Output of a DFT surrogate for real and hypothetical materials (not calculations):

Task: estimate the ML-r²SCAN+rVV10 with HSE06 band edges result for the cubic bismuth orthosilicate (110)/monoclinic gallium(III) selenide (010) heterointerface.
Answer: ΔEv (film relative to the substrate) -1.9 eV

Task: estimate the ML-r²SCAN+rVV10 with HSE06 band edges result for the tetragonal copper cadmium germanium selenide (001)/orthorhombic cobalt sulfarsenide (120) heterointerface.
Answer: ΔEv (film relative to the substrate) 0.4 eV

Q: What does ML-r²SCAN+rVV10 with HSE06 band edges give for the monoclinic yttrium disilicate (110)/chalcopyrite CuBS₂ (101) heterointerface?
A: The ΔEv (film relative to the substrate) is -2.9 eV.

Q: What does ML-r²SCAN+rVV10 with HSE06 band edges give for Pnma Ca2Ge(100) on R-3c Al2O3(01-12)?
A: The ΔEv (film relative to the substrate) is 5.1 eV.

Task: estimate the ML-r²SCAN+rVV10 with HSE06 band edges result for the cubic rubidium selenide (111)/rhombohedral RbHoSe₂ (101̄4) heterointerface (remark: 4f levels left out).
Answer: ΔEv (film relative to the substrate) 0.3 eV

Task: estimate the ML-r²SCAN+rVV10 with HSE06 band edges result for the cubic strontium sulfide (100)/cubic calcium sulfide (100) heterointerface.
Answer: ΔEv (film relative to the substrate) 0.0 eV

Task: estimate the ML-r²SCAN+rVV10 with HSE06 band edges result for the orthorhombic magnesium heptaboride (001)/HgRh₂O₄ (111) (Fd3̄m) heterointerface.
Answer: ΔEv (film relative to the substrate) 0.7 eV

Q: What does ML-r²SCAN+rVV10 with HSE06 band edges give for the rhombohedral strontium nitride iodide (0001)/orthorhombic molybdenum trioxide (100) heterointerface?
A: The ΔEv (film relative to the substrate) is 2.4 eV.

Task: estimate the ML-r²SCAN+rVV10 with HSE06 band edges result for the trigonal Cs₂PtC₂ (101̄0)/tetragonal Zr₃GeO₈ (101) heterointerface.
Answer: ΔEv (film relative to the substrate) 3.2 eV

Task: estimate the ML-r²SCAN+rVV10 with HSE06 band edges result for Fm-3m HgF2(110) on Cmc21 Ca3Ti2O7(100).
Answer: ΔEv (film relative to the substrate) -1.0 eV

Task: estimate the ML-r²SCAN+rVV10 with HSE06 band edges result for Fm-3m LiH(100) on R-3m RbLuSe2(0001).
Answer: ΔEv (film relative to the substrate) -3.2 eV

Q: What does ML-r²SCAN+rVV10 with HSE06 band edges give for the tetragonal HgCdTe₂ (001) [zincblende (100)]/tetragonal silver gallium selenide (101) heterointerface?
A: The ΔEv (film relative to the substrate) is 0.5 eV.